Rb6NbAs3O (P2_13) by ML-r2SCAN+rVV10 => energy separation ΔE to the next valence band 0.00 eV